Machine-learning estimates, not calculations

Q: What does ML-estimated r2SCAN+rVV10 give for a film of Ir$_2$P(110) [Fm-3m] on Co$_2$FeGa(100) [Fm-3m]?
A: The ideal work of separation (W$_{sep}$) is 4.28 J m⁻².